Values estimated by a neural network

[ML-r²SCAN+rVV10 with HSE06 band edges] P6/mmm TaB2(10-12) on I-42d CdSnAs2(110) (remark: this method failed a lab check): ΦBn = -0.32 eV